Learned estimates of DFT results for possibly hypothetical materials.

When a-Si43B16C8N33 (at.%, mass density 2.865 g cm⁻³) is calculated with ML-r²SCAN (remark: a learned potential made the glass), the total dielectric constant (electronic + ionic) is 13.0. When a-(Al2O3)0.46(Y2O3)0.28(Sc2O3)0.26 is calculated with ML-r²SCAN (remark: a learned potential made the glass), the predicted electronic gap counting tail states is 4.20 eV. We ran ML-r2SCAN+rVV10 with HSE06 band edges on Ag3PO4(110) [P-43n] covered by AlWO4(20-1) [C2/m] and found that its hole barrier from AlWO4 into Ag3PO4 is -0.73 eV. When a SrMg(110) [Pm-3m]/CsPbCl3(110) [Pm-3m] junction is calculated with ML-r2SCAN+rVV10 (remark: this method failed a lab check), the work of separation (WoS) is 1.02 J m-2. When Al6BAs3P4 (P-4m2) is calculated with ML-r2SCAN+rVV10, quasi-harmonic to first order, the αV/3 at 300 K (r2SCAN) is 3.7 ppm/°C. When ErNiSi2 (131) (Cmcm) is calculated with ML-r²SCAN, the r²SCAN adsorption energy of CH3 is 0.34 eV. When PtSi3 on amorphous ZrO2 is calculated with ML-r²SCAN (remark: a learned potential made the glass; this method failed a lab check), the metal gate effective work function is 3.87 eV. We ran ML-r²SCAN on CoGe4Pt2 (P63/mmc) and found that its bulk modulus B0 is 147 GPa.